These calculated values have been blurred a little, so none is exact.

Within the approximate HSE06 approximation, the transition level (0/2+) above E$_v$ for the As-As pair ($\mathrm{As_{Ge}}$–$\mathrm{As_{Ge}}$) in rutile GeO$_2$ takes the value 3.1 eV.
We report the approximate r2SCAN double donor level (+/2+) above E$_v$ for Ga on In's site next to a vacancy of In in bixbyite In2O3 (Ia-3) (remark: Ga_In–v_In(+2) can rearrange into a lower defect; the host may rearrange around Ga_In–v_In(+2); the host may rearrange around Ga_In–v_In(+1)) as about -0.4 eV.
Note on the Hf-vacancy pair ($\mathrm{Hf_{In}}$–$\mathrm{V_{Ga}}$) in GaInO$_4$Zn (P2/m, ordered alloy structure) (remark: Hf_In–v_Ga can rearrange into a lower defect): double acceptor level (2−/−) above E$_v$ with approximate HSE06 is 1.42 eV.
The approximate HSE06 value of the acceptor level (−/0) above E$_v$ for Cl on C's site next to a vacancy of C in 4H-SiC (P63mc) (remark: Cl_C–v_C(0) has rearranged away from the named sites; Cl_C–v_C(-1) has rearranged away from the named sites) is about 2.63 eV.
With approximate HSE06, the triple acceptor level (3−/2−) above E$_v$ for a vacancy of O next to interstitial H in HfSiO4 (I41/amd) is about 6.80 eV.
When Sr on Zr's site in monoclinic ZrO2 (P21/c) (remark: the host may rearrange around Sr_Zr(0)) is treated with approximate PBE0, the transition level (2−/0) above E$_v$ is 1.00 eV.
Here the double acceptor level (2−/−) above E$_v$ for Sr on Hf's site next to a vacancy of O in monoclinic HfO2 (P21/c) is given by approximate HSE06 as about 4.64 eV.
Note that the approximate PBE0 transition level (5+/7+) above E$_v$ for the C-Cl pair ($\mathrm{C_{O}}$–$\mathrm{Cl_{O}}$) in alpha-Al$_2$O$_3$ (remark: C_O–Cl_O(+7) has rearranged away from the named sites; C_O–Cl_O(+7) may not be converged; C_O–Cl_O(+5) may not be converged; the host may rearrange around C_O–Cl_O(+5); the host may rearrange around C_O–Cl_O(+7)) is about 1.09 eV.
In this work, the transition level (3−/+) above E$_v$ for the F-vacancy pair ($\mathrm{F_{O}}$–$\mathrm{V_{Ti}}$) in tetragonal O$_3$SrTi (remark: sensitive to the host's soft mode; the perfect host can distort, which the reference lacks; the host may rearrange around F_O–v_Ti(+1); F_O–v_Ti can rearrange into a lower defect) at the approximate r2SCAN level is 0.62 eV.
Based on approximate r2SCAN, the acceptor level (−/0) above E$_v$ for Si on Hf's site in HfZrO4 (Pc, an ordered alloy) is estimated at 4.61 eV.
System: Ca on Hf's site next to N on O's site in monoclinic HfO2 (P21/c); functional: approximate PBE0; donor level (0/+) above E$_v$: 2.68 eV.
The approximate HSE06 value of the transition level (3+/5+) above E$_v$ for Ag on Zn's site next to S on O's site in wurtzite ZnO (P63mc) (remark: Ag_Zn–S_O(+5) can rearrange into a lower defect; Ag_Zn–S_O(+5) has rearranged away from the named sites; the host may rearrange around Ag_Zn–S_O(+5); Ag_Zn–S_O(+5) may not be converged) is 0.8 eV.
Method: approximate PBE0; property: transition level (3−/+) above E$_v$; structure: C on O's site next to Ga on Zr's site in monoclinic ZrO2 (P21/c); value: about 3.79 eV.
What does approximate PBE0 give for the double donor level (+/2+) above E$_v$ of the Si-Ti pair ($\mathrm{Si_{Ga}}$–$\mathrm{Ti_{Ga}}$) in monoclinic Ga$_2$O$_3$? about 3.83 eV.
For a vacancy on the O sublattice ($\mathrm{V_{O}}$) in hexagonal La$_2$O$_3$, the double donor level (+/2+) above E$_v$ at the approximate HSE06 level of theory is 3.92 eV.
For the C-vacancy pair ($\mathrm{C_{Si}}$–$\mathrm{V_{Si}}$) in beta-N$_4$Si$_3$ (P6$_3$/m) (remark: the host may rearrange around C_Si–v_Si(-2); C_Si–v_Si(-4) may not be converged; C_Si–v_Si can rearrange into a lower defect), approximate PBE0 gives the transition level (4−/2−) above E$_v$ as about 3.80 eV.
In the approximate r2SCAN description of the Ba-Ca pair ($\mathrm{Ba_{Hf}}$–$\mathrm{Ca_{Hf}}$) in monoclinic HfO$_2$ (P2$_1$/c) (remark: the host may rearrange around Ba_Hf–Ca_Hf(+1); a lower state of Ba_Hf–Ca_Hf(+1) may be missing; the host may rearrange around Ba_Hf–Ca_Hf(0)), the donor level (0/+) above E$_v$ is 0.20 eV.
According to approximate r2SCAN, the double acceptor level (2−/−) above E$_v$ for the La-vacancy pair ($\mathrm{La_{Hf}}$–$\mathrm{V_{O}}$) in ordered Hf$_{0.5}$Zr$_{0.5}$O$_2$ (Pc, ordered alloy structure) equals 4.4 eV.
